Surrogate-model predictions for real and hypothetical materials (not simulated directly):

Formula, Symmetry, System, Theory, Remark, Result
Cu5InTe4, Pm, (001) surface, ML-r2SCAN+rVV10, -, surface energy 0.34 J/m2
Ga7BP8, "Cm, no. 8", "Ga vacancy hopping, ion charge: 3, path: the easiest", ML-r2SCAN on a learned potential's paths, -, migration barrier 1.88 eV
VRh3(110) [Pm-3m] on a Nb2AlC(0001) [P63/mmc] substrate, -, -, ML-r2SCAN+rVV10, this method failed a lab check, work of separation 5.16 J/m²
yttrium oxytelluride, "I4/mmm, no. 139", "Y_Te + Te_Y antisite pair, charge: 0", ML-DFT (r2SCAN), -, energy to exchange two nearby atoms 10.61 eV
amorphous As16Si3Se81, -, -, ML-r2SCAN+D3, a learned potential made the glass, formation energy 0.01 eV/atom
Ti3Ga on AlN(0001), -, -, ML-r2SCAN with HSE06 band edges, this method failed a lab check, electron barrier 2.80 eV
P4/nmm SnO(001) on I4/mmm Ba2HfS4(001), -, -, ML-r2SCAN+rVV10 with HSE06 band edges, -, valence offset (film less substrate) 0.94 eV
(1-21) Mn2Cr5SbO12 surface, "P-1, no. 2", -, ML-r2SCAN+U, -, surface energy 1.38 J/m2